Neural-network predictions for possibly hypothetical materials:

ML-r²SCAN gives amorphous Te70Al30 oxynitride with 30% N (remark: a learned potential made the glass) an estimated band gap (tail states included) of 1.93 eV.

ML-HSE predicts that non-crystalline Sb–Se–S (11 at.% Sb, 4 at.% Se and 85 at.% S) (remark: a learned potential made the glass) has an estimated band gap excluding tail states of 2.54 eV.